Rough figures, taken from calculations and perturbed at random.

The approximate HSE06 functional places the energy of the interstitial configuration in the interior of silicon, measured from the primary interface site for Na in an interfacial interstitial site of the Ge-on-Si(110) heterostructure (1.59×10¹⁴ cm⁻²) at 0.39 eV.
The Arrhenius activation energy for diffusion that approximate r2SCAN assigns to diffusion of the Ge_Co-Vac_Co complex in hcp Co (P6_3/mmc) is 2.34 eV.
When a Σ5 (310) grain boundary in molybdenum with oxygen replacing the host atom at the spacious site is treated with approximate r2SCAN, the grain boundary segregation energy per defect is -1.19 eV.
With approximate HSE06, the complex binding energy (isolated defects minus complex) for neutral defects for a Hf vacancy defect paired with a Ti atom occupying a Hf lattice site in orthorhombic HfO2 (Pca2_1) (remark: the host may rearrange around Ti_Hf–v_Hf(0); Ti_Hf–v_Hf can rearrange into a lower defect; v_Hf(0) can rearrange into a lower defect; the host may rearrange around v_Hf(0); v_Hf can rearrange into a lower defect) is about 0.3 eV.
Property: W_sep (unrelaxed); system: a BiHf gate on ZrO2 (remark: a learned potential made the glass); approximate r2SCAN value: about 1.26 J m⁻².
If you need the complex binding energy (isolated defects minus complex) for neutral defects for a Mg atom occupying a Si lattice site paired with a C atom occupying a Si lattice site in beta-Si3N4 (P6_3/m), approximate HSE06 gives about 2.7 eV.
For a system consisting of a Sn atom occupying a Si lattice site paired with a Ge atom occupying a Si lattice site in alpha-quartz SiO2 (P3_221), the approximate HSE06 complex binding energy (isolated defects minus complex) for neutral defects is about -0.2 eV.
The approximate HSE06 prediction for the complex binding energy (isolated defects minus complex) for Fermi level in the middle of the gap of a Hf atom occupying a Si lattice site paired with a Hf atom occupying a Si lattice site in low quartz (SiO2) is about -0.08 eV.
If approximate r2SCAN is used for an interstitial Br atom at the Si0.75Ge0.25-on-Si(001) interface (1.69×10¹⁴ cm⁻²) (remark: the alloy is an ordered stand-in), the resulting relative energy of an interstitial in the bulk of Si0.75Ge0.25 (main interface site as zero) is about -0.06 eV.
This section concerns interstitial As (As_i) diffusion in bulk 2H-WSe2 (P6_3/mmc, q = 0, unpaired electrons: 1), whose three-dimensional diffusion barrier (upper limit) in approximate r2SCAN is 2.72 eV.
For cubic ScPt3(110) deposited on hexagonal Hf5Al3N(10-10), the work of separation per unit area expected from approximate r²SCAN+rVV10 is 4.91 J m⁻².
When a Sn atom occupying a Ga lattice site paired with an O atom occupying an As lattice site in ZB GaAs is treated with approximate HSE06, the ε(2+/0) − E_v is about 0.08 eV.
For the W_sep (unrelaxed) for a Ti3Ru gate on HfO2 (remark: a learned potential made the glass), the approximate r2SCAN value is about 3.66 J m⁻².
The electron Schottky barrier shift Δφ_Bn that approximate HSE06 + SOC assigns to the S impurity occupying Si site 5 in the amorphous Ti0.50Si0.50 contact film on Si (sample 3, neighbouring atoms: 8 Ti and 1 Si) is about 0.2 eV.
